Machine-learning estimates, not calculations

Calculations on Ti8Se3(001) grown on Cd(10-10) with ML-estimated r²SCAN+rVV10 yield a work of interfacial separation of 1.98 J/m^2. Calculations on Im-3m Ir3Ge7(100) on C2/m CuAl(001) with ML-estimated r²SCAN+rVV10 yield a work of interfacial separation of 2.75 J/m^2. With ML-estimated r²SCAN+rVV10, we obtain for ScB2(11-20) grown on Cu2ZnSnS4(100) (remark: this method failed a lab check: work of separation) a work of interfacial separation of 2.22 J/m^2. With ML-estimated r²SCAN+rVV10, we obtain for C2/m Ti8Se3(20-1) on I4/mmm Ca4As2O(001) (remark: this method failed a lab check: work of separation) a work of interfacial separation of 1.46 J/m^2. Calculations on PrMg2(111) grown on NdZn(100) with ML-estimated r²SCAN+rVV10 yield a work of interfacial separation of 2.12 J/m^2. With ML-estimated r²SCAN+rVV10, we obtain for Mo2C(010) grown on TbHg(111) a work of interfacial separation of 3.67 J/m^2. With ML-estimated r²SCAN+rVV10, we obtain for Sc5Si3(0001) grown on CuAu(110) a work of interfacial separation of 3.29 J/m^2. Calculations on BaSrTi2O6(110) [perovskite (100)] grown on SrHfO3(010) with ML-estimated r²SCAN+rVV10 yield a work of interfacial separation of 3.1 J/m^2. With ML-estimated r²SCAN+rVV10, we obtain for C2/m Sc2Si2O7(110) on P4/mbm RbAlF4(100) a work of interfacial separation of 0.84 J/m^2. With ML-estimated r²SCAN+rVV10, we obtain for Pm-3m ScPt(111) on Im-3m Fe(110) a work of interfacial separation of 3.25 J/m^2. With ML-estimated r²SCAN+rVV10, we obtain for Cmc21 WP2(021) on I4/mmm Cs2HgO2(110) (remark: this method failed a lab check: work of separation) a work of interfacial separation of 0.49 J/m^2. With ML-estimated r²SCAN+rVV10, we obtain for FePt(001) grown on TaSb2(20-1) a work of interfacial separation of 3.13 J/m^2. With ML-estimated r²SCAN+rVV10, we obtain for Nb2GaC(0001) grown on CaIn2P2(0001) (remark: this method failed a lab check: work of separation) a work of interfacial separation of 2.91 J/m^2. Calculations on Pna21 CdP2(100) on P-4m2 AlGaAs2(100) [zincblende (110)] with ML-estimated r²SCAN+rVV10 yield a work of interfacial separation of 1.05 J/m^2. Calculations on R-3m Sb2Te3(0001) on P-3m1 CaMg2Bi2(0001) with ML-estimated r²SCAN+rVV10 yield a work of interfacial separation of 0.41 J/m^2. With ML-estimated r²SCAN+rVV10, we obtain for TaN(10-10) [P-62m] grown on PtSb(10-10) a work of interfacial separation of 2.17 J/m^2. Calculations on CrO2(100) grown on Ca(111) with ML-estimated r²SCAN+rVV10 yield a work of interfacial separation of 3.67 J/m^2. With ML-estimated r²SCAN+rVV10, we obtain for Co2MnSn(100) grown on Co2FeAl(110) a work of interfacial separation of 4.42 J/m^2. Calculations on Nb3Pt(110) grown on K2PdCl4(001) with ML-estimated r²SCAN+rVV10 (remark: this method failed a lab check: work of separation) yield a work of interfacial separation of 1.89 J/m^2. With ML-estimated r²SCAN+rVV10, we obtain for Fd-3m LuIr2(110) on P63/mmc Ti2AlC(0001) a work of interfacial separation of 5 J/m^2. With ML-estimated r²SCAN+rVV10, we obtain for hexagonal NbN(10-10) grown on Cd(0001) a work of interfacial separation of 1.04 J/m^2. With ML-estimated r²SCAN+rVV10, we obtain for Y(0001) on VB(111) (CrB structure) (remark: this method has passed no lab check, and failed one on pairs that react) a work of separation (WoS) of 3.52 J/m^2. With ML-estimated r²SCAN+rVV10, we obtain for Ti3AlN(110) grown on V3B4(001) a work of interfacial separation of 5.45 J/m^2. Calculations on SrAg5(10-10) grown on TaN(10-10) [P-6m2] with ML-estimated r²SCAN+rVV10 yield a work of interfacial separation of 1.84 J/m^2.